Machine-learning estimates, not calculations

P6222 NbGe2(0001) on F-43m GaSb(111)A by ML-r²SCAN+rVV10 (remark: this method failed a lab check: work of separation) => separation work 1.44 J/m2
SiTe₂(0001)/Ca₃GeO(110) by ML-r²SCAN+rVV10 (remark: this method failed a lab check: work of separation) => separation work 1.44 J/m2
AcH₂(111)/TiB₂(101̄2) by ML-r²SCAN+rVV10 => separation work 1.89 J/m2
Pm-3m AuZn(110) on Fm-3m ZrO2(110) by ML-r²SCAN+rVV10 (remark: this method failed a lab check: work of separation) => separation work 1.27 J/m2
Ga(010)/VN(001) interface by ML-r²SCAN+rVV10 (remark: this method has passed no lab check, and failed one on pairs that react) => ideal work of separation (W_sep) 1.34 J/m2
RbLaO₂(101̄4)/Y₃TaO₇(010) by ML-r²SCAN+rVV10 => separation work 0.86 J/m2
RbNdS₂(101̄4)/NaCl(100) by ML-r²SCAN+rVV10 => separation work 0.38 J/m2
PtGe₂(110)/Y₃Ge₅(001) by ML-r²SCAN+rVV10 => separation work 1.74 J/m2
P42/mnm IrO2(100) on Fd-3m Ge(110) by ML-r²SCAN+rVV10 (remark: this method failed a lab check: work of separation) => separation work 2.49 J/m2
PdGa(100)/Ta₄N₅(001) by ML-r²SCAN+rVV10 => separation work 1.81 J/m2
NbAs(001)/Gd₂Ti₂O₇(100) by ML-r²SCAN+rVV10 (remark: this method failed a lab check: work of separation) => separation work 1.2 J/m2
Hf₅Si₃(101̄0)/GaP(100) by ML-r²SCAN+rVV10 (remark: this method failed a lab check: work of separation) => separation work 3.22 J/m2
BaPd(010)/Tc(101̄1) by ML-r²SCAN+rVV10 => separation work 2.09 J/m2
HfB₁₂(100)/Y₃TaO₇(010) by ML-r²SCAN+rVV10 (remark: this method failed a lab check: work of separation) => separation work 1.67 J/m2
Rh(100)/Sr₂Ta₂O₇(010) by ML-r²SCAN+rVV10 (remark: this method failed a lab check: work of separation) => separation work 0.94 J/m2
P63/m Nb3Se4(11-20) on P63/mmc Al5C3N(0001) by ML-r²SCAN+rVV10 (remark: this method failed a lab check: work of separation) => separation work 0.44 J/m2
trigonal La₂O₃(0001)/YI₃(0001) by ML-r²SCAN+rVV10 => separation work 0.26 J/m2
BaGeO₃(001)/Mg₂PN₃(100) by ML-r²SCAN+rVV10 => separation work 1.15 J/m2
Pd(111)/NbSi₂(112̄1) interface by ML-r²SCAN+rVV10 (remark: this method has passed no lab check, and failed one on pairs that react) => ideal work of separation (W_sep) 4.55 J/m2
CrB(111)/Al(111) by ML-r²SCAN+rVV10 => separation work 3.15 J/m2
Ir(100)/CaMoO₄(101) by ML-r²SCAN+rVV10 (remark: this method failed a lab check: work of separation) => separation work 0.93 J/m2
Tm(101̄0)/SrZnO₂(001) by ML-r²SCAN+rVV10 (remark: this method failed a lab check: work of separation) => separation work 3.31 J/m2
Pt(111) on Na2O(110) (antifluorite structure) by ML-r²SCAN+rVV10 (remark: this method failed a lab check: a work of adhesion's change between two substrates) => ideal work of separation (W_sep) 1.3 J/m2
Pb(111)/B₂O₃(011̄1) interface by ML-r²SCAN+rVV10 (remark: this method failed a lab check: a work of adhesion's change between two substrates) => ideal work of separation (W_sep) 0.27 J/m2